Estimated by a model fitted to DFT

| crystal | symmetry | case | method | binding energy (positive if they attract) (F_O(+1) + vanadium_i(+1) → F_O–vanadium_i(+2)) [eV] |
|---|---|---|---|---|
| MgO | Fm-3m | complex of vanadium at an interstitial site and O-site F | ML-estimated hybrid DFT (HSE06) | -0.26 |